Estimates from a network trained on simulations for known or invented materials:

Calculations on melt-quenched amorphous 78Al2O3·22Ta2O5 with ML-r²SCAN+rVV10 (remark: a learned potential made the glass) yield a density of 4.73 g/cm³.